Estimates from a network trained on simulations for possibly hypothetical materials.

Sr5Al6Ge4B2O17 (P4/mmm) by ML-r²SCAN + SOC => valence spin splitting coefficient α 0.0000 eV Å
La$_{2}$CdO$_{2}$Se$_{2}$ (P4$_{2}$/nmc) by ML-r²SCAN + SOC => valence spin splitting coefficient α 0.0000 eV Å
Na4PbP2S8 (P-1) by ML-r²SCAN + SOC => valence spin splitting coefficient α 0.0000 eV Å
Cs$_{4}$InAsBr$_{12}$ (P4/mmm) by ML-r²SCAN + SOC => valence spin splitting coefficient α 0.0000 eV Å
Si12H22CdCl2N4O2 (P-1) by ML-r²SCAN + SOC => valence spin splitting coefficient α 0.0000 eV Å
Ca$_{2}$MnTe$_{3}$ (Cmcm) by ML-r²SCAN + SOC => valence spin splitting coefficient α 0.0000 eV Å
La$_{4}$Sc$_{2}$O$_{9}$ (Pbcn) by ML-r²SCAN + SOC => valence spin splitting coefficient α 0.0000 eV Å
BeGaAlTe$_{2}$S$_{2}$ (P1) by ML-r²SCAN + SOC => valence spin splitting coefficient α 0.3023 eV Å
AgUI$_{6}$ (P$\bar{3}$1m) by ML-r²SCAN + SOC => valence spin splitting coefficient α 0.0000 eV Å
CsHoClF$_{6}$ (Cm) by ML-r²SCAN + SOC => valence spin splitting coefficient α 0.0725 eV Å
K$_{2}$Sn$_{2}$TeSe$_{3}$F$_{2}$ (P2) by ML-r²SCAN + SOC => valence spin splitting coefficient α 0.2219 eV Å
PbCd$_{2}$Br$_{6}$ (P$\bar{3}$1m) by ML-r²SCAN + SOC => valence spin splitting coefficient α 0.0000 eV Å
Li2Sc2HfS6 (C2/m) by ML-r²SCAN + SOC => valence spin splitting coefficient α 0.0000 eV Å
C$_{12}$H$_{18}$N$_{4}$ (P2$_{1}$/c) by ML-r²SCAN + SOC => valence spin splitting coefficient α 0.0000 eV Å
RbNaGa$_{2}$H$_{8}$ (R$\bar{3}$) by ML-r²SCAN + SOC => valence spin splitting coefficient α 0.0000 eV Å
C$_{8}$H$_{11}$O$_{5}$ (P$\bar{1}$) by ML-r²SCAN + SOC => valence spin splitting coefficient α 0.0000 eV Å